tetragonal Lu<sub>2</sub>Si<sub>2</sub>O<sub>7</sub> in P4<sub>1</sub>2<sub>1</sub>2, no. 92 by ML-r2SCAN meta-GGA → ΔE<sub>f</sub> -3.48 eV per atom
Mn2Zn2Ga2CoGe in Pnma by ML-r²SCAN+rVV10 → shear modulus G 56 GPa
hexagonal ZrRhAg in P-62m, no. 189, (Rh_Ag + Ag_Rh) defect complex, charge: 0 by ML-r2SCAN meta-GGA → defect formation energy E<sub>form</sub> of a closely spaced antisite pair 0.44 eV
C6H13Cl2Fe2SiO11 in Cc by ML-r²SCAN+U+rVV10 → hole mass 20.1 m₀
trigonal LaErO<sub>3</sub> in P3m1, no. 156, (11-20) surface plane, from the bulk band edges by ML-r2SCAN meta-GGA (remark: 4f levels left out) → VBM depth below vacuum 4.79 eV
R32 Ni3Se2(10-11) on R-3c GaF3(11-20) by ML-r²SCAN+rVV10 (remark: this method failed a lab check) → work of separation (WoS) 0.48 J m⁻²
cubic ordered Hf<sub>0.5</sub>Zr<sub>0.5</sub>Co<sub>2</sub> in F-43m, no. 216 by ML-r2SCAN meta-GGA → Drude plasma frequency 3.23 eV
Fd-3m SrPd<sub>2</sub>(100)/P-3m1 hafnium disulfide (0001) interface by ML-r²SCAN+rVV10 (remark: this method failed a lab check) → work of separation (WoS) 1.31 J m⁻²
triclinic Ca<sub>5</sub>HoBi<sub>2</sub>B<sub>7</sub>O<sub>20</sub> in P-1, no. 2 by ML-r²SCAN+U and HSE06 → ε<sub>∞</sub> 3.30
P6<sub>3</sub>/mmc zinc(0001)/R-3m Bi<sub>2</sub>Te<sub>2</sub>Se(0001) interface by ML-r²SCAN+rVV10 with HSE06 band edges (remark: this method failed a lab check) → electron Schottky barrier -0.83 eV
trigonal ZnAuF<sub>3</sub> in P31m, no. 157 by ML-r2SCAN meta-GGA → B<sub>0</sub> 77 GPa
Cs3VO4 in Imm2, (011) surface by ML-r²SCAN+rVV10 → γ<sub>surf</sub> 0.32 J m⁻²
film of sodium(110) on yttrium phosphate (100) by ML-r²SCAN+rVV10 with HSE06 band edges → electron Schottky barrier 2.17 eV
monoclinic Rh<sub>6</sub>CuZn in C2/m, no. 12 by ML-r2SCAN meta-GGA → B<sub>0</sub> 241 GPa
Pm-3m LaAlO3(110) on Pnma SrHfO3(010) by ML-r²SCAN+rVV10 with HSE06 band edges → valence band offset of LaAlO<sub>3</sub> with respect to SrHfO<sub>3</sub> -0.16 eV
tetragonal Sc<sub>2</sub>O<sub>2</sub>Te in I4/mmm, no. 139 by ML-r²SCANh → static k value 35.0